Estimates, from a fitted model

ML-estimated Debye temperature [K]
Pd3Se4O16: 229
EuS2Ge2: 262
MgZn2As2: 298
LaAlIr: 224
PdGa2Ni: 296
CrTeBr: 194
Pr2Sn2S7: 290
ErAg3Al7: 376
Tl4Ga2S5: 154
CdCu2GePt3S10: 272
Ta0.11Sc0.89MnSi: 469
Al2Pt3S1.95O0.05: 231
AlGeN: 556
Ti3Bi4Pd4: 208
La3Pd3Sb4: 239
La2IrSn: 172
NiS1.6Te0.4: 326
Cu2SiO4: 479
Lu3Nb2As3Pt5: 216
Ga0.03Fe2.61S2Sn: 326
LaNi2Sn: 235
BaEuPb3: 129
Co0.51Ni0.34Hg2Se4: 162
Ho2Ni4Sc3: 245
CePt4Si12: 330
Ba3SrIr2O9: 320
Ni4N60: 213
Ta0.85Zr0.15: 244
Y(InRh)2: 226
F: 157
YNi2B2O: 521
Eu3BS: 218